Calculated results with some random noise added

formula, space group, system, theory, result
4H-SiC, P63mc, Ti at a site normally held by Si as a nearest neighbour of a single Be atom replacing Si, approximate HSE06, binding energy (positive if they attract) (Fermi level at mid-gap) 0.24 eV
HfO2, Pca21, nearest-neighbor pair of Ti substituting for Hf and a N atom occupying an O site, approximate HSE06, binding energy (positive if they attract) (Fermi level at mid-gap) 0.49 eV
diamond cubic Si, Fd-3m, Te on the Si site paired with a H_i interstitial, approximate HSE06, binding energy (positive if they attract) (Te_Si(+2) + H_i(-1) → Te_Si–H_i(+1)) 2.19 eV
wurtzite AlN, -, C on the N sublattice and S on the N sublattice side by side, approximate HSE06, binding energy of the complex formed via C_N(+1) + S_N(+1) → C_N–S_N(+2) -0.06 eV